ML estimates

K9Cr6Br2ClO21 (space group P-6m2, hexagonal)
functional: ML-r2SCAN
remark: without LO-TO splitting
maximum zone-center phonon frequency (no LO-TO splitting): 996 cm-1

PmScO3 (space group Pnma)
functional: ML-r2SCAN
remark: without LO-TO splitting
maximum zone-center phonon frequency (no LO-TO splitting): 675 cm-1

CsNaNdTaO5 (space group P4/nmm, tetragonal)
functional: ML-r2SCAN
remark: without LO-TO splitting
maximum zone-center phonon frequency (no LO-TO splitting): 817 cm-1

In2SnS4 (space group Cmcm, orthorhombic)
functional: ML-r2SCAN
remark: without LO-TO splitting
maximum zone-center phonon frequency (no LO-TO splitting): 309 cm-1